Machine-learning estimates, not calculations

At the estimated r²SCAN level, Nb_i diffusion in bulk 2H-MoS2 (neutral) shows a migration barrier of 1.45 eV.